Neural-network predictions (not calculations).

## monoclinic BiCu₂SbS₄ [Pm]
ML-r2SCAN results
remark: without LO-TO splitting
maximum zone-center phonon frequency (no LO-TO splitting): 325 cm⁻¹

## Lu6PuO12 [R-3]
ML-r2SCAN results
remark: without LO-TO splitting
maximum zone-center phonon frequency (no LO-TO splitting): 702 cm⁻¹

## Y2CoCuAl4 [Amm2]
ML-r2SCAN results
remark: without LO-TO splitting
maximum zone-center phonon frequency (no LO-TO splitting): 354 cm⁻¹

## monoclinic Sr₂LaSbO₆ [Pm]
ML-r2SCAN results
remark: without LO-TO splitting
maximum zone-center phonon frequency (no LO-TO splitting): 686 cm⁻¹